Learned estimates of DFT results for possibly hypothetical materials (not simulated directly)

| crystal | functional | remark | mass density [g/cc] |
|---|---|---|---|
| melt-quenched amorphous Ta–In–Sb–Se (67 at.% Ta, 21 at.% In, 7 at.% Sb and 5 at.% Se) | ML-r2SCAN+rVV10 | a learned potential made the glass | 13.3 |
| melt-quenched amorphous Mo–W–B–N (47 at.% Mo, 3 at.% W, 44 at.% B and 6 at.% N) | ML-r2SCAN | a learned potential made the glass | 8.5 |
| a-Cu–K–Ta–Zr (59 at.% Cu, 25 at.% K, 8 at.% Ta and 8 at.% Zr) | ML-r2SCAN | a learned potential made the glass | 5.6 |
| melt-quenched amorphous Ge–Sb–Te (28 at.% Ge, 15 at.% Sb and 57 at.% Te) | ML-r2SCAN+rVV10 | a learned potential made the glass | 5.7 |